Surrogate-model predictions

| crystal | symmetry | case | functional | remark | result |
|---|---|---|---|---|---|
| alpha-Al2O3 | R-3c | C on O's site next to interstitial Co | surrogate HSE06 hybrid DFT | shallow levels aren't counted | donor level (+/0) below E_c 4.17 eV |
| 2H-MoS2 | P63/mmc | N on S's site next to a vacancy of S | estimated HSE06 hybrid DFT | shallow levels aren't counted | acceptor level (0/−) below E_c 0.82 eV |
| 4H-SiC | - | Al on the C site complexed with Zn on the Si site | ML-estimated HSE06 hybrid DFT | shallow levels aren't counted | double acceptor level (−/2−) below E_c 1.06 eV |